Task: estimate the ML-r²SCAN result for the (100) surface of Zr4CoP (space group P4/mcc).
Answer: work function 3.74 eV

Task: estimate the ML-HSE06+SOC result for Al0.3125Ga0.6875As0.9375Sb0.0625/Al0.25Ga0.75As0.1875P0.5625Sb0.25 on GaP0.875Sb0.125(001) (remark: this method failed a lab check).
Answer: valence band lineup (Al0.3125Ga0.6875As0.9375Sb0.0625 measured from Al0.25Ga0.75As0.1875P0.5625Sb0.25) -0.04 eV

Task: estimate the ML-r²SCAN+rVV10 result for a hexagonal MnAs(10-10)/fcc Pd(111) stack (remark: this method failed a lab check).
Answer: separation work 2.87 J/m2

Q: What does ML-r²SCAN give for the (001) surface of CaNdGaO4 (space group Pnma)?
A: The surface energy σ is 1.12 J/m2.